Estimates, from a fitted model

ML-estimated forbidden gap [eV]
MoSe6ICl6, 1.66
Ge1 Mn2 S3 Se3 (R3), 1.63
Ga3 Se4 (C2/m), 2.18
Ag2 In2 O6 Si1, 2.80
NdB4In3O12, 4.76
Al0.41In0.027Sn0.003Ga0.56N, 4.05
Ba3Ag2Se4, 2.18
Li1 O4 Rb1 W1, 5.34